DyCuTeP (P4/nmm); ML-r²SCAN (remark: 4f levels left out); predicted bandgap energy: 0.00 eV